Sr2AlFeS5 (Cmc21) by ML-hybrid DFT (HSE06) -> clamped-ion dielectric permittivity ε(∞) 5.59
LuO3H3 (P63/m) by ML-DFT (r2SCAN) -> clamped-ion dielectric permittivity ε(∞) 3.18